These calculated values have been blurred a little, so none is exact.

Property: valence band lineup (Si₀.₅Ge₀.₅ measured from Si); system: the Si₀.₅Ge₀.₅/Si(110) heterointerface (remark: the alloy is an ordered stand-in); approximate DFT-r2SCAN value: about 0.24 eV.
For substitutional In on Ge or Si sites at the Si₀.₇₅Ge₀.₂₅/Si(001) interface (incorporated dose: 1.69x10^14 at/cm2) (remark: the alloy is an ordered stand-in), the dopant segregation energy (interface minus Si bulk) at the approximate DFT-HSE06 level of theory is -0.16 eV.
Approximate r2SCAN (Ansatz, on a learned potential's structure, mesh ang: 32) segregation energy per defect for a Σ5(210) grain boundary in iridium with phosphorus segregated to interstitial site 1: -2.4 eV.
Property: Φ_Bp; system: a NiAl(110) contact to Na₂S(111) (remark: this method failed a lab check: a barrier's change between two metals on one substrate); approximate r2SCAN+rVV10 with HSE06 band edges value: 1.69 eV.
Note on a missing O atom next to Ti on the Zr site in monoclinic ZrO₂ (P2₁/c): (1+/0) CTL above the VBM with approximate PBE0 is about 4.6 eV.
Estimated segregation energy per defect for the C-doped Ru (101̄4) GB (interstitial site 1) (approximate r2SCAN (VASP, on a learned potential's structure, cutoff ev: 450, mesh ang: 32, semicore: True)): about -1.9 eV.
Question: For a Si substitutional next to a S substitutional in diamond-cubic Ge, what is the relative energy of the most stable configuration found at 4.01 Å separation (q = +2, closest pair set to zero) in approximate DFT-r2SCAN? Answer: -0.31 eV.
We report the approximate DFT-r2SCAN (1+/0) CTL above the VBM for Ta on Sn's site next to Zn on Sn's site in rutile SnO2 (P42/mnm) as about -0.10 eV.
